Estimated by a model fitted to DFT

At the estimated HSE06 level, the aluminum-magnesium pair (Al_C–Mg_C) in 3C-silicon carbide shows a complex binding energy (positive if bound) for Al_C^0 + Mg_C^0 -> (Al_C-Mg_C)^0 of 1.56 eV. According to ML-predicted HSE06, the selenium-titanium pair (Se_O–Ti_Hf) in polar orthorhombic hafnium oxide [No. 29] has a complex binding energy (positive if bound) for Fermi level in the middle of the gap of 0.79 eV.